# Output of a DFT surrogate

tetragonal P9 Sb1 Te2 (P4/mmm) | ML-DFT-r2SCAN | daylight through a 10 nm film: 19 %
orthorhombic Mn5 Sr2 W4 (Fmmm) | ML-DFT-r2SCAN | daylight through a 10 nm film: 21 %
Mo3Ir4Sn (P4/mmm) | ML-DFT-r2SCAN | daylight through a 10 nm film: 12 %
cubic In2 N1 Y6 (Fm-3m) | ML-DFT-r2SCAN | daylight through a 10 nm film: 34 %
tetragonal C5 Nb4 (I4/m) | ML-DFT-r2SCAN | daylight through a 10 nm film: 26 %
orthorhombic As1 Pd6 Si5 (Immm) | ML-DFT-r2SCAN | daylight through a 10 nm film: 23 %
Si7Te10 (R-3m) | ML-r2SCAN+rVV10 | daylight through a 10 nm film: 24 %
hexagonal Al2 Ca1 Ni3 (P6/mmm) | ML-DFT-r2SCAN | daylight through a 10 nm film: 43 %
tetragonal Cr1 F4 Tl2 (I4/mmm) | ML-r2SCAN+U | daylight through a 10 nm film: 97 %
rhombohedral Al1 Pt4 Sr1 Zn2 (R-3m) | ML-DFT-r2SCAN | daylight through a 10 nm film: 30 %
orthorhombic La2 Pd2 Rh1 (Amm2) | ML-DFT-r2SCAN | daylight through a 10 nm film: 24 %
orthorhombic Ge2 Ni5 Zn3 (Cmcm) | ML-DFT-r2SCAN | daylight through a 10 nm film: 36 %
tetragonal Be1 Mn2 (I4/mcm) | ML-DFT-r2SCAN | daylight through a 10 nm film: 21 %
hexagonal Cu1 Ge2 Mg3 O3 (P-62m) | ML-DFT-r2SCAN | daylight through a 10 nm film: 52 %
monoclinic As1 Sb1 Sc4 Se2 (P2/m) | ML-DFT-r2SCAN | daylight through a 10 nm film: 45 %
monoclinic Ba1 Cd2 Cu3 Se12 Te6 (Pm) | ML-r2SCAN+rVV10 | daylight through a 10 nm film: 35 %
Ba2Sr14CaAl21Rh7 (P2/m) | ML-DFT-r2SCAN | daylight through a 10 nm film: 32 %
Ba2Pt4Ga3Bi (P-4m2) | ML-DFT-r2SCAN | daylight through a 10 nm film: 33 %
tetragonal Ag1 Rh2 Zr3 (P4/mmm) | ML-DFT-r2SCAN | daylight through a 10 nm film: 43 %
cubic Co1 Ta3 (Pm-3n) | ML-DFT-r2SCAN | daylight through a 10 nm film: 11 %
Ga3Al2 (P-1) | ML-DFT-r2SCAN | daylight through a 10 nm film: 9 %
orthorhombic Hf6 Mo1 Pt5 (Cmmm) | ML-DFT-r2SCAN | daylight through a 10 nm film: 27 %
tetragonal B2 Hf5 P1 (I4/mcm) | ML-DFT-r2SCAN | daylight through a 10 nm film: 31 %
tetragonal Ag1 Sr6 Zn1 (I4/mmm) | ML-DFT-r2SCAN | daylight through a 10 nm film: 61 %